Estimates for ideal, clean interfaces

Within surrogate r2SCAN+rVV10, Pm-3m ScPt3(111) on R-3 CaSnO3(0001) (remark: this method failed a lab check: work of separation) is found to have a work of separation of 1.45 J/m².

Within surrogate r2SCAN+rVV10, the Pt(111)/CrO2(100) interface is found to have a work of separation of 1.48 J/m².

Within surrogate r2SCAN+rVV10, P63/mmc Os(10-10) on Pnma Sr2Sn(001) (remark: this method failed a lab check: work of separation) is found to have a work of separation of 2.53 J/m².

the TiTe2(0001)/Hf3Si2(110) interface was studied in surrogate r2SCAN+rVV10, where its work of separation equals 2.41 J/m².

Rh(001)/TaC(110) (rock salt structure) was studied in surrogate r2SCAN+rVV10 (remark: this method has passed no lab check, and failed one on pairs that react), where its work of separation equals 5.45 J/m².

Within surrogate r2SCAN+rVV10, the MoC(10-11)/Pt3Si(11-1) interface is found to have a work of separation of 3.81 J/m².

the Ta2N(0001)/NaRhO2(0001) interface was studied in surrogate r2SCAN+rVV10 (remark: this method failed a lab check: work of separation), where its work of separation equals 1.2 J/m².

Within surrogate r2SCAN+rVV10, the Zr(10-11)/Hf(0001) interface is found to have a work of separation of 3.57 J/m².

Within surrogate r2SCAN+rVV10, the BaSnO3(100)/IrP3(100) interface is found to have a work of separation of 1.43 J/m².

Within surrogate r2SCAN+rVV10, Pnma Sb2S3(100) on C2/m Sb2AsS2(20-1) is found to have a work of separation of 0.33 J/m².

Within surrogate r2SCAN+rVV10, the NdPt2(100)/zinc-blende BN(100) interface (remark: this method failed a lab check: work of separation) is found to have a work of separation of 3.04 J/m².

the ZnAl2O4(111)/AgScO2(0001) interface was studied in surrogate r2SCAN+rVV10, where its work of separation equals 3.13 J/m².

Within surrogate r2SCAN+rVV10, the Zr5Al3C(10-10)/BaSrTi2O6(110) [perovskite (100)] interface (remark: this method failed a lab check: work of separation) is found to have a work of separation of 2.29 J/m².

Within surrogate r2SCAN+rVV10, the Ti2O3(11-20)/ScGe(001) interface is found to have a work of separation of 1.6 J/m².

the CuInO2(01-12)/FeP2(101) interface was studied in surrogate r2SCAN+rVV10, where its work of separation equals 1.42 J/m².

Within surrogate r2SCAN+rVV10, Ti(0001)/HfSi(210) (FeB structure) (remark: this method has passed no lab check, and failed one on pairs that react) is found to have a work of separation of 3.85 J/m².

Within surrogate r2SCAN+rVV10, the TiTe2(0001)/Zr5Al3C(10-11) interface is found to have a work of separation of 1.47 J/m².

Within surrogate r2SCAN+rVV10, the Sr(0001)/In(101) interface is found to have a work of separation of 1.41 J/m².

the IrSi(101)/CrO2(110) interface was studied in surrogate r2SCAN+rVV10, where its work of separation equals 1.93 J/m².

Within surrogate r2SCAN+rVV10, the ThGe(100)/V2AlC(10-10) interface is found to have a work of separation of 1.76 J/m².

P63/mmc Lu(0001) on P63/mmc PdTe(0001) was studied in surrogate r2SCAN+rVV10, where its work of separation equals 3.78 J/m².

the TbHg(110)/Nb6C5(11-1) interface was studied in surrogate r2SCAN+rVV10, where its work of separation equals 2.88 J/m².

Within surrogate r2SCAN+rVV10, the cubic TaN(100)/Ga2Te5(101) interface (remark: this method failed a lab check: work of separation) is found to have a work of separation of 1.06 J/m².

the NbIr(100)/hexagonal CdS(10-10) interface was studied in surrogate r2SCAN+rVV10 (remark: this method failed a lab check: work of separation), where its work of separation equals 1.98 J/m².